# Values estimated by a neural network for materials that may not exist (not first-principles results)

We ran ML-r2SCAN shifted to the HSE06 gap on Ba4NbV3O14 [Pcca] and found that its Abbe number is 28.7.
When trigonal Cr2UO6 [P-31m] is calculated with ML-r2SCAN+U shifted to the HSE06 gap, the Abbe number is 10.4.
We ran ML-r2SCAN shifted to the HSE06 gap on trigonal K3La(PO4)2 [P-3m1] and found that its Abbe number is 64.
When rhombohedral Ba4Mn3HfO12 [R-3m] is calculated with ML-r2SCAN+U shifted to the HSE06 gap, the Abbe number is 20.4.
When monoclinic Sb6O13 [P2_1/m] is calculated with ML-r2SCAN shifted to the HSE06 gap, the Abbe number is 20.9.
When CuMg2GaBr4 [I-42m] is calculated with ML-r2SCAN with independent particles and HSE06's gap, the Abbe number is 13.3.
We ran ML-r2SCAN+rVV10 shifted to the HSE06 gap on triclinic CaPO3F·2H2O [P-1] and found that its Abbe number is 87.
When NaBaF3 [R3c] is calculated with ML-r2SCAN shifted to the HSE06 gap with spin–orbit coupling, the Abbe number is 84.
We ran ML-r2SCAN+rVV10 shifted to the HSE06 gap on hexagonal Y3BiW6O24 [P6_3/mmc] and found that its Abbe number is 30.8.
We ran ML-r2SCAN shifted to the HSE06 gap with spin–orbit coupling on trigonal Rb2AtBr [P3m1] and found that its Abbe number is 19.4.
We ran ML-r2SCAN+rVV10 shifted to the HSE06 gap on triclinic C6H6I2Cl2O [P-1] and found that its Abbe number is 22.7.
When SrZnF4 [P1] is calculated with ML-r2SCAN+U shifted to the HSE06 gap, the Abbe number is 92.